Crystal & Symmetry & Theory & Remark & Result \\
\hline
monoclinic Am1 F10 Fr4 & #5 & ML-DFT-r2SCAN & - & electron effective mass for density of states calculations 16 m_e \\
tetragonal ZrSiSe(001)/tetragonal CuAlS₂(110) Schottky contact & - & ML-r²SCAN+rVV10 with HSE06 band edges & this method failed a lab check & p-type barrier height 1.3 eV \\